Properties predicted by machine learning for possibly hypothetical materials

Q: What does ML-r²SCAN give for orthorhombic K₃NbAl₂Sb₂O₁₀ (Pna2₁)?
A: The shear modulus is 24.9 GPa.